Machine-learning estimates for known or invented materials (not simulated directly):

ML-r2SCAN+rVV10 gives melt-quenched amorphous Ta₂O₅-Bi₂O₃-TiO₂ (35.7 mol% Bi₂O₃ and 21.4 mol% TiO₂, balance Ta₂O₅) (remark: a learned potential made the glass) a ρ of 7.9 g/cm3.

ML-r²SCAN predicts that a-Al₁₅B₁₀Fe₇₅ (remark: a learned potential made the glass) has a ρ of 6.7 g/cm3.

ML-r2SCAN+rVV10 predicts that amorphous Sr25Sb9Te44Se22 (remark: a learned potential made the glass) has a ρ of 5.2 g/cm3.

ML-r2SCAN+rVV10 predicts that melt-quenched amorphous Sb₃₉Te₂₇Zn₃₄ (remark: a learned potential made the glass) has a ρ of 5.8 g/cm3.